Estimates, from a fitted model

# ML-estimated average atomic volume [Å³ per atom]; ML-estimated Debye temperature [K]
BaLa2CdS5: 25.4, 260
CaPd4Sn2: 18.60, 200
LaO19Os6Sr3: 13.02, 350
Y2Ti3ZnO10: 11.51, 540
Cu0.13Ag0.87In5S8: 22.8, 240
V4CoP2O14: 11.57, 510
CdB2O4: 9.79, 550
Mn5PbSe6O24: 13.83, 330
Mn3Te2P2O14: 12.41, 420
NiP2O6 (nickel metaphosphate): 11.40, 560
ZnLi7Pd2Se3VO8: 13.09, 370
ErP2HO7: 11.92, 420
EuBr2 (europium(II) bromide): 31.8, 160
Cs3Bi1.78Sb0.22Br9: 38.4, 120
tetragonal Ag2ZnSiSe4 (No. 82): 23.7, 200
K2Mg3H2S3O12F4: 12.09, 450